# Values estimated by a neural network for materials that may not exist

* Ge4HgSn3Sr6Te16 in P3m1: ML-r²SCAN+rVV10 (remark: without LO-TO splitting) ω_max(Γ) 199 cm-1
* amorphous Pd55Ga19W18Zr8 oxide: ML-r²SCAN+rVV10 (remark: a learned potential made the glass) Young's modulus 66 GPa
* CdMg9S9Se in R-3: ML-r²SCAN+rVV10 (remark: without LO-TO splitting) ω_max(Γ) 372 cm-1
* KZn2Ge2 in I4/mmm, (103) surface: ML-r²SCAN work function Φ 3.62 eV
* AlAs(110)/cubic GeTe(111) interface: ML-r²SCAN+rVV10 with HSE06 band edges ΔEv (AlAs relative to GeTe) -1.03 eV
* amorphous Ge30Ag21Te49: ML-r²SCAN+rVV10 (remark: a learned potential made the glass) mass density 6.26 g/cm^3
* Se-As-Ge glass (14 at.% As and 8 at.% Ge, balance Se): ML-r²SCAN (remark: a learned potential made the glass) static k value 8.9
* titanium lead oxide glass (Ti0.84Pb0.16O1.84): ML-r²SCAN with HSE06's shift (remark: a learned potential made the glass; this method failed a lab check) estimated optical band gap Eg from the Tauc plot 3.76 eV
* As3BiSe6 in P3: ML-r²SCAN+rVV10 estimated Eg 0.98 eV
* Ca4Sb2O(001) covered by Ni3Se2(01-12): ML-r²SCAN+rVV10 with HSE06 band edges (remark: this method failed a lab check) electron Schottky barrier 1.11 eV
* Na0.5K0.5NbO3/Ca0.5Pb0.5Sn0.5Ti0.5O3 (substrate: Sr0.5Pb0.5TiO3(001)): an ML model of a dielectric-dependent hybrid + SOC (remark: this method failed a lab check) ΔEc (Ca0.5Pb0.5Sn0.5Ti0.5O3 relative to K0.5Na0.5NbO3) 1.47 eV
* rhombohedral GeTe(11-20) on CdF2(111): ML-r²SCAN+rVV10 (remark: this method failed a lab check) work of separation 0.39 J m⁻²
* FeP2(010) covered by Mo(100): ML-r²SCAN+rVV10 with HSE06 band edges (remark: this method failed a lab check) electron Schottky barrier 0.39 eV
* K3GdI6 (potassium gadolinium iodide) in P21/c: ML-r²SCAN+rVV10 valence-band hole effective mass 3.9 mₑ
* Pt6GaSb in P4/mmm: ML-r²SCAN shear modulus μ 55 GPa
* Hf-Zr-Ir compound HfZrIr in Fmmm, (011) face: ML-r²SCAN γ_surf 2.04 J m⁻²
* Ge0.875Si0.125/Hg0.0625Mg0.9375S0.625Se0.375 (substrate: GaAs(001)): ML-HSE06 + SOC (remark: this method failed a lab check) ΔEv (Si0.125Ge0.875 relative to Hg0.0625Mg0.9375S0.625Se0.375) 2.31 eV
* InC2 (indium carbide) in C2/m, (20-1) face: ML-RPBE RPBE adsorption energy of OH 0.38 eV
* Sr2Y2Hf4Sc2BeP10 in P1: ML-r²SCAN compression modulus 97 GPa
* NbC(100)–1L-Bi2Se3 interface: ML-r²SCAN+rVV10 with HSE06 band edges (remark: this method failed a lab check) electron Schottky barrier -0.89 eV
* Bi(0001)–LiYF4(112) interface: ML-r²SCAN+rVV10 with HSE06 band edges electron Schottky barrier 4.07 eV
* LaTe deposited on GaP(001): ML-r²SCAN energy per unit interface area 0.33 J m⁻²
* Mg2Ni3RuGe4 (magnesium nickel ruthenium germanide) in P-6m2: ML-r²SCAN formation energy -0.28 eV per atom
* TaMnVF9 in P-1: ML-r²SCAN+U CBM effective mass 13.6 mₑ
* AlMg6S8ScTe5 in P4mm: ML-r²SCAN unscreened plasma frequency 4.15 eV
* non-crystalline Al<sub>0.36</sub>Si<sub>0.36</sub>Zr<sub>0.16</sub>Mg<sub>0.12</sub>O<sub>0.71</sub>N<sub>0.66</sub>: ML-r²SCAN+rVV10 (remark: a learned potential made the glass) mass density 3.47 g/cm^3
* Rh in I4/mmm, dilute Dy solute: ML-r²SCAN heat of solution with respect to the pure elemental solute -1.26 eV
* Ni5Pt7 in C2/m, (001) surface: ML-RPBE RPBE adsorption energy of HCOO -0.55 eV
* Sc2ZrSb3 in I4/mmm, (112) surface: ML-r²SCAN+rVV10 γ_surf 0.89 J m⁻²
* Sr3CdBr8 (strontium cadmium bromide) in R-3m: ML-HSE estimated Eg 4.22 eV
* Eu3Hf3Sb4 (europium hafnium antimonide) in P-31m: ML-r²SCAN unscreened plasma frequency 1.66 eV
* Ca2YMoO6 (calcium yttrium molybdenum oxide) in R32: ML-r²SCAN+U formation energy -3.04 eV per atom